{"formula": "Zr2ON2", "sg": "P1, #1", "case": "interstitial Zr (Zr_{i})", "xc": "ML-r2SCAN with HSE06 band edges", "remark": "further charges may be stable", "transition level above valence band (+1/0) [eV]": 2.62}
{"formula": "LiCdNp2O8", "sg": "Cmm2, #35", "xc": "ML-DFT-HSE06", "estimated band gap [eV]": 2.79}
{"formula": "Na5Ni6F9", "sg": "P1, #1", "xc": "ML-r2SCAN+U", "bulk modulus [GPa]": 58}
{"formula": "B-terminated AlB2 (0001) with a Co (0001) overlayer", "xc": "ML-r2SCAN+rVV10", "remark": "this method failed a lab check", "work of separation [J/m²]": 4.15}